non-crystalline P0.64Al0.23Sr0.09La0.04O1.092N0.669 was studied in ML-r²SCAN+rVV10 (remark: a learned potential made the glass), where its density equals 3.17 g/cm³.

intermetallic Pt5CuIn4 (C2/m) was studied in ML-r2SCAN meta-GGA, where its plasma frequency equals 5.75 eV.

Within ML-r²SCAN+U, K7O2Br3 (I4/mmm) is found to have a shear modulus of 10.6 GPa.

Co2 Ge1 S4 (I-42m) was studied in ML-r2SCAN meta-GGA, where its formation energy equals -0.46 eV/atom.

The (100) surface of tin palladium oxide Sn4Pd3O14 (Cmmm) was studied in an ML model of the study of adsorption in HSE06 (starting from r²SCAN's structures), where its adsorption energy of O by HSE06 equals 3.30 eV.

Within ML-r²SCAN+rVV10, amorphous B43Si30Ni27 oxynitride with 50% N (remark: a learned potential made the glass) is found to have a Young's modulus of 101 GPa.

Within ML-r²SCAN+rVV10, Tl2BaTe2 (R-3m) (at 300 K) is found to have an isotopically pure lattice thermal conductivity of 0.97 W/(m K).

a TiS2 contact to ML PtS2 was studied in ML-r²SCAN+rVV10, where its unrelaxed work of separation equals 0.26 J/m².

Within ML-r²SCAN+rVV10 with HSE06 band edges, O on S's site in WOS (P-6m2) (in the growth that favours it most) (remark: further charges may be stable) is found to have a formation energy with Fermi level in mid gap of 0.69 eV.

Within ML-r2SCAN meta-GGA, GeAsSe glass (atomic ratio Ge:As:Se = 21:18:61) (remark: a learned potential made the glass) is found to have a static dielectric constant of 9.3.

Within ML-r2SCAN meta-GGA, Ba3Ca9Eu2Cu2Sn6 (R-3m) is found to have a bulk modulus of 30.6 GPa.

Within ML-r2SCAN meta-GGA, Ce1 Rh6 Sb6 Sm2 (R3m) (remark: 4f levels left out) is found to have a predicted band gap of 0.00 eV.